AlIn2Ga4FeO12 in P-1, vacancy-mediated Al self-diffusion, ion charge: 2, path: the easiest
functional: ML-r2SCAN on a learned potential's paths
migration barrier: 2.68 eV

Hf–Zr–Al–O glass (13.6 at.% Hf, 12.2 at.% Zr, 9.1 at.% Al and 65.2 at.% O)
functional: ML-r2SCAN
remark: a learned potential made the glass
static dielectric constant: 18.3

La–Hf–O glass (23.5 at.% La, 13.8 at.% Hf and 62.8 at.% O)
functional: ML-r2SCAN with HSE06's shift
remark: a learned potential made the glass; this method failed a lab check
predicted Tauc gap: 5.29 eV

Si–La–Mg–O glass (25.7 at.% Si, 5.7 at.% La, 4.3 at.% Mg and 64.3 at.% O)
functional: ML-r2SCAN
remark: a learned potential made the glass
predicted gap with tail states: 4.43 eV

SnBi3OF9 in R-3m, H incorporated on the O sublattice
functional: ML-r2SCAN with HSE06 band edges
remark: further charges may be stable
transition level above valence band (+1/0): 3.05 eV

IrInTe glass (atomic ratio Ir:In:Te = 38:28:34)
functional: ML-r2SCAN+rVV10
remark: a learned potential made the glass
formation energy: -0.16 eV/atom

film of Ti(0001) on Sr-terminated SrHfO3(101) (orthorhombic perovskite type)
functional: ML-r2SCAN+rVV10 with HSE06 band edges
electron barrier: 1.23 eV

Cu3Sn(001) contact on TlBiS2(0001)
functional: ML-r2SCAN+rVV10 with HSE06 band edges
remark: this method failed a lab check
electron barrier: -0.01 eV

beryllium indium scandium oxide BeInScO4 in Cmcm
functional: ML-r2SCAN
bulk modulus: 182 GPa

Y–Si–O–N glass (21.5 at.% Y, 17.6 at.% Si, 47.5 at.% O and 13.4 at.% N)
functional: ML-r2SCAN
remark: a learned potential made the glass
formation energy: -2.98 eV/atom

PtSi(101) contact on Sb2S3(100)
functional: ML-r2SCAN+rVV10 with HSE06 band edges
remark: this method failed a lab check
electron barrier: 0.70 eV

EuTlH2I2 in P4mm
functional: ML-r2SCAN+rVV10
formation energy: -0.91 eV per atom

BiO2(11-1)/4H SiC(10-10) heterojunction, fit 2
functional: ML-r2SCAN+rVV10 with HSE06 band edges
valence offset (film less substrate): -0.69 eV

Y6In3Sn9Rh8Au4 in R3c
functional: ML-r2SCAN
plasma frequency: 2.85 eV

ZnGa2Te2Se2 in C2
functional: ML-r2SCAN+rVV10
predicted band gap: 1.48 eV

NiCl2·4H2O in P21/c
functional: ML-HSE06
predicted band gap: 5.50 eV

La5Mn12Sn18Pt20 intermetallic in F-43m, (110)-oriented surface
functional: ML-r2SCAN
surface energy: 1.17 J/m²

CaTiPd6 intermetallic in P4/mmm
functional: ML-r2SCAN
plasma frequency: 3.73 eV

Ac8Mn4Cd4Se3O21 in P212121
functional: ML-HSE06
electronic permittivity: 4.91

ordered InAs0.75P0.25 in Pmm2, C incorporated on the In sublattice
functional: ML-r2SCAN+rVV10 with HSE06 band edges
remark: further charges may be stable
transition level above valence band (+1/0): 0.57 eV

Y6BSe3S2 in C2/m, (131)-oriented surface
functional: ML-r2SCAN
surface energy: 0.73 J/m²

ZnNaMoF6 in P-1
functional: ML-r2SCAN+U
mean electron effective mass: 0.61 electron masses

nickel tin antimonide Ni2SnSb in P-6m2, (10-10)-oriented surface
functional: ML-r2SCAN
surface energy: 1.12 J/m²

titanium zirconium carbide Ti4ZrC4 in R-3m
functional: ML-r2SCAN+rVV10
formation energy: -0.94 eV per atom

In0.0625Ga0.9375As0.375Sb0.625–Ga0.1875Al0.8125As0.875Sb0.125 heterointerface (substrate: InP(001))
functional: ML-HSE06+SOC
remark: this method failed a lab check
hole barrier from the first layer into the second: 0.74 eV

Sb in R-3m, dilute Ge solute
functional: ML-r2SCAN+rVV10
heat of solution from its element: 0.27 eV

palladium gold telluride Pd8Au2Te in C2/m
functional: ML-r2SCAN, from the Fermi surface
mean plasma frequency: 3.75 eV

vanadium germanide VGe2 in P6222, neutral vanadium vacancy defect, V-rich chemical potentials
functional: ML-r2SCAN
formation energy: 2.03 eV

barium radium fluoride Ba2Ra3F10 in C2221, F self-interstitial
functional: ML-HSE06
remark: further charges may be stable
transition level above valence band (0/-1): 1.54 eV

C22H12S2 in P1
functional: ML-r2SCAN and r2SCAN+rVV10
electronic permittivity: 3.91

CoBi3As5Pd12 in P-62m
functional: ML-r2SCAN
formation energy: -0.25 eV per atom

calcium nickel nitride Ca3Ni7N4 in Immm
functional: ML-r2SCAN
formation energy: -0.45 eV per atom